Machine-learning estimates for possibly hypothetical materials:

compound  symmetry  case  method  remark  result
TaVRhPt  Pmmm  -  ML-DFT (r2SCAN)  -  plasma frequency 4.7 eV
Ta₂CaO₆  R-3  at 300 kelvin  ML-r2SCAN+U  -  isotopically pure lattice thermal conductivity 6 W/(m K)
glassy CuN (atomic ratio Cu:N = 64:36)  -  -  ML-DFT (r2SCAN)  a learned potential made the glass  formation energy 0.5 eV/atom
C22Si18N4O2  P-1  -  ML-r2SCAN+rVV10  -  energy of formation -0.4 eV per atom
AlNiHf₆Sb  I4cm  (112)-oriented surface  ML-DFT (r2SCAN)  -  work function 3.7 eV
β-ThCl₄(001)/cubic Ge(110) heterointerface, coincidence cell 2  -  -  ML-r2SCAN+rVV10 with HSE06 band edges  -  valence offset (film less substrate) -3.6 eV
MgEu₂Te₄  Pc  -  ML-hybrid DFT (HSE06)  -  estimated band gap 0.0 eV
CrNa₃Cl₆  P2₁/c  -  ML-r2SCAN+U and HSE06  -  static permittivity 7